# Values estimated by a neural network (not first-principles results)

Calculations on glassy Zr–Ge (69 at.% Zr and 31 at.% Ge) with ML-r²SCAN+rVV10 (remark: a learned potential made the glass) yield a density of 6.50 g cm⁻³.
Calculations on hafnium gallium oxide glass (Ga/(Hf+Ga) = 0.14) with ML-r²SCAN+rVV10 (remark: a learned potential made the glass) yield a density of 9.01 g cm⁻³.
With ML-r²SCAN+rVV10, we obtain for Ga–Si–S glass (10 at.% Ga, 59 at.% Si and 31 at.% S) (remark: a learned potential made the glass) a density of 2.80 g cm⁻³.
Calculations on amorphous Sc19Sb5Te76 with ML-r²SCAN+rVV10 (remark: a learned potential made the glass) yield a density of 5.31 g cm⁻³.
With ML-r²SCAN+rVV10, we obtain for Ge–Sb–Te glass (16 at.% Ge, 11 at.% Sb and 73 at.% Te) (remark: a learned potential made the glass) a density of 5.61 g cm⁻³.
Calculations on amorphous Si68Al32 oxynitride with 59% N with ML-r²SCAN+rVV10 (remark: a learned potential made the glass) yield a density of 2.94 g cm⁻³.
Calculations on Nb–Ge–As–Se glass (31 at.% Nb, 19 at.% Ge, 24 at.% As and 26 at.% Se) with ML-r²SCAN+rVV10 (remark: a learned potential made the glass) yield a density of 5.85 g cm⁻³.
Calculations on amorphous Hf84Sn16 oxide with ML-r²SCAN+rVV10 (remark: a learned potential made the glass) yield a density of 9.01 g cm⁻³.